At the ML-r2SCAN+rVV10 level, a (0 0 1) slab of PO9Sc (space group P21/c) shows a γ_surf of 0.23 J/m2.
At the ML-PBEsol level, a (1 0 0) slab of MnFe4CoSb4 (space group I-4) shows a γ_surf of 1.10 J/m2.
According to ML-r2SCAN, the (001) surface of Zn11Al2Si11P24 (space group C2) has a γ_surf of 1.08 J/m2.
According to ML-r2SCAN, the (001) surface of ThLa10Ag2 (space group Fmmm) has a γ_surf of 0.77 J/m2.